Machine-learning estimates, not calculations

| formula | theory | remark | work of separation [J/m²] |
|---|---|---|---|
| Ti<sub>2</sub>GaC(0001) (P6<sub>3</sub>/mmc)/Re(10-11) (P6<sub>3</sub>/mmc) interface | ML-r2SCAN+rVV10 | - | 5.75 |
| ZrC(100) (Fm-3m)/Ru<sub>2</sub>Si(001) (Pnma) interface | ML-r2SCAN+rVV10 | - | 3.07 |
| V(110)/Zr-terminated SrZrO<sub>3</sub>(101) (orthorhombic perovskite structure) stack | ML-r2SCAN+rVV10 | this method failed a lab check: a work of adhesion's change between two substrates | 2.19 |
| ThN(111) (Fm-3m)/TiGe<sub>2</sub>(001) (Fddd) interface | ML-r2SCAN+rVV10 | - | 3.04 |